- Ni4MgO8 (space group P-1): ML-DFT (r2SCAN) effective hole mass 3.1 m₀
- NaF (sodium fluoride) (space group F-43m): ML-DFT (r2SCAN) effective hole mass 6 m₀